# A fitted model's guesses for real and hypothetical materials (not first-principles results)

ML-DFT (r2SCAN) run on MoSi metallic glass (atomic ratio Mo:Si = 78:22) (remark: a learned potential made the glass) finished: mass density = 8.82 g/cc
ML-hybrid DFT (HSE06) run on Mn11H4F3NTe [P-1] finished: predicted electronic band gap = 0.68 eV
ML-hybrid DFT (HSE06) run on Ta2Nb4Se6O3 [R-3c], (11-23) surface, from the bulk band edges finished: ionization potential (IP) = 4.98 eV
ML-DFT (r2SCAN) run on La4GePSe2 [P2/m] finished: shear modulus of elasticity = 40.7 GPa
ML-r²SCAN with HSE06 band edges run on ZnO(0001)–Sc3Si5 interface (remark: this method failed a lab check) finished: Schottky barrier Φ_n = -0.60 eV
ML-r²SCAN+rVV10 with HSE06 band edges run on TaO2(110)/LaYO3(001) Schottky contact (remark: this method failed a lab check) finished: Schottky barrier Φ_n = 2.50 eV
ML-HSE06+SOC run on In0.0625Al0.75Ga0.1875N/In0.125Al0.375Ga0.5N on GaN(0001) (remark: this method failed a lab check) finished: valence band offset (first layer relative to the second layer) = -0.33 eV
an ML model of a dielectric-dependent hybrid+SOC run on Sr0.5Pb0.5HfO3/YSc0.25In0.75O3 on NdScO3(001) (remark: this method failed a lab check) finished: conduction band offset (second layer relative to the first layer) = 0.72 eV
ML-DFT (r2SCAN) run on Pt5Fe4Cr4 [I4/m] finished: E_f = -0.23 eV atom⁻¹
ML-DFT (r2SCAN) run on amorphous In66H34 at 1.854 g/cm³ (remark: a learned potential made the glass) finished: static dielectric constant = 19.1
ML-r²SCAN+rVV10 with HSE06 band edges run on LaSe(100)/Ga4GeO8(20-1) Schottky contact (remark: this method failed a lab check) finished: Schottky barrier Φ_n = 0.00 eV
ML-hybrid DFT (HSE06) run on CrNiBa3O6 [C2/c], (101)-oriented surface, from the bulk band edges finished: ionization potential (IP) = 4.05 eV
ML-HSE06+SOC run on GaAs0.3125Sb0.6875/In0.625Al0.3125Ga0.0625P on GaAs0.75Sb0.25(001) (remark: this method failed a lab check) finished: valence band offset (first layer relative to the second layer) = 1.30 eV
ML-DFT (r2SCAN) run on Ti4CrS8 [P6_3/mmc] finished: bulk modulus B_0 = 65 GPa
ML-hybrid DFT (HSE06) run on ZnHg2MgS4 [I-4] finished: predicted electronic band gap = 2.00 eV
ML-RPBE run on KRh2O4 [Fd-3m], (211) surface finished: DFT (RPBE) adsorption energy for O* = 0.99 eV